ML-DFT (r2SCAN) predicts that La2Ir4GaSb3 (P-4m2) has an elastic constant (C11) of 205 GPa.
ML-DFT (r2SCAN) predicts that HfY3Zn2 (R-3m) has an elastic constant (C11) of 115 GPa.
ML-r2SCAN+U+rVV10 and HSE06 gives TaTe2P2WS9 (P-6m2) an elastic constant (C11) of 83 GPa.
ML-DFT (r2SCAN) gives Na3Fe7 (C2/m) an elastic constant (C11) of 72 GPa.
ML-r2SCAN+U predicts that magnesium cobalt sulfide (Imma) has an elastic constant (C11) of 164 GPa.
ML-DFT (r2SCAN) predicts that HfZrNiMn (F-43m) has an elastic constant (C11) of 223 GPa.
ML-DFT (r2SCAN) predicts that SiAsN3 (P2_1) has an elastic constant (C11) of 205 GPa.
ML-DFT (r2SCAN) gives Ga16Co9Sn4Rh9 (P4/mmm) an elastic constant (C11) of 261 GPa.